Machine-learning estimates, not calculations

hexagonal WSe$_{2}$ (space group P6$_{3}$/mmc), Cu hopping between interstitial positions, bulk 2H, q=+2 | estimated r²SCAN | migration barrier 0.67 eV
wurtzite AlN (space group P6$_{3}$mc), P$_\text{N}$-Y$_\text{Al}$ associate | ML-predicted HSE (remark: shallow levels aren't counted) | (+/0) CTL above the VBM 1.33 eV